Estimated by a model fitted to DFT

| formula | functional | work of separation W_sep [J/m2] |
|---|---|---|
| body-centered cubic Ta(110)/β-Co(110) | ML-predicted r2SCAN+rVV10 | 4.56 |
| Ibam SiS2(010) on I-4 ZnGa2Se4(100) | ML-predicted r2SCAN+rVV10 | 0.18 |
| hexagonal Ru7B3(11-20)/face-centered cubic Pb(111) | ML-predicted r2SCAN+rVV10 | 2.7 |
| face-centered cubic Al(111)/TaN(10-10) [P-6m2] | ML-predicted r2SCAN+rVV10 | 1.87 |